Values estimated by a neural network (not simulated directly):

monoclinic Sr2As6O15(TeO3)2 (C2/m) by ML-DFT (r2SCAN) -> cohesive energy with SOC 4.3 eV atom⁻¹